Calculated results with some random noise added

{"compound": "wurtzite aluminum nitride", "system": "diffusion of the C_N-V_N complex, q = +2", "method": "approximate DFT (r2SCAN)", "migration energy for two-dimensional diffusion in the (0 0 1) plane [eV]": 3.71}
{"compound": "GaP", "space_group": "F-43m", "system": "O migration by the interstitial mechanism, zinc-blende, charge 0", "method": "approximate DFT (r2SCAN)", "ΔEm for 3D migration [eV]": 1.73}
{"compound": "tetragonal STO", "system": "interstitial silver diffusion, q = +2, unpaired electrons: 1", "method": "approximate DFT (r2SCAN)", "ΔEm for 3D migration [eV]": 1.77}
{"compound": "rhombohedral LAO", "system": "interstitial chromium diffusion, q = +2, unpaired electrons: 4", "method": "approximate DFT (r2SCAN)", "ΔEm for 3D migration [eV]": 2.5}
{"compound": "zinc-blende gallium arsenide", "system": "interstitial tin diffusion, q = 0", "method": "approximate DFT (r2SCAN)", "remark": "The lowest form's or the saddle's largest moves, in the smaller cell and then in HSE06, add up to over 0.8 Å, so HSE06's value is less sure", "ΔEm for 3D migration [eV]": 1.05}
{"compound": "Al2O3", "space_group": "C2/m", "system": "Be migration by the vacancy mechanism, θ-phase, on Al's site, paired with a vacancy of Al, charge -4", "method": "approximate hybrid DFT (HSE06)", "remark": "The guest and the vacancy have formal charges of one sign, so they may repel, and be kept together only by the definition", "energy barrier for migration along [0 1 0] [eV]": 2.26}
{"compound": "zinc-blende aluminum arsenide", "system": "interstitial fluorine diffusion, q = -1", "method": "approximate DFT (r2SCAN)", "ΔEm for 3D migration [eV]": 0.96}
{"compound": "rutile germania", "system": "interstitial sodium diffusion, q = +1", "method": "approximate DFT (r2SCAN)", "energy barrier for migration along [0 0 1] [eV]": 0.64}
{"compound": "zinc-blende boron arsenide", "system": "interstitial potassium diffusion, q = +1", "method": "approximate DFT (r2SCAN)", "ΔEm for 3D migration [eV]": 1.56}
{"compound": "CaF2", "space_group": "Fm-3m", "system": "La migration by the interstitial mechanism, fluorite-type, charge +3", "method": "approximate DFT (r2SCAN)", "ΔEm for 3D migration [eV]": 2.64}
{"compound": "bulk 2H-tungsten diselenide", "system": "interstitial silicon diffusion, q = 0", "method": "approximate hybrid DFT (HSE06)", "migration energy for two-dimensional diffusion in the (0 0 1) plane [eV]": 1.8}
{"compound": "anatase titanium dioxide", "system": "interstitial boron diffusion, q = +3", "method": "approximate hybrid DFT (HSE06)", "ΔEm for 3D migration [eV]": 0.36}
{"compound": "ordered crystalline IGZO", "system": "interstitial tungsten diffusion, q = +6", "method": "approximate hybrid DFT (HSE06)", "remark": "In r2SCAN a form with the displaced host atom further from the guest, or the host further rearranged, lies up to 2.0 eV below the lowest compact form", "energy barrier for migration along [0 1 0] [eV]": 1.51}
{"compound": "β-gallium(III) oxide", "system": "diffusion of the Ti_Ga-V_Ga complex, q = -2", "method": "approximate DFT (r2SCAN)", "energy barrier for migration along [0 1 0] [eV]": 2.66}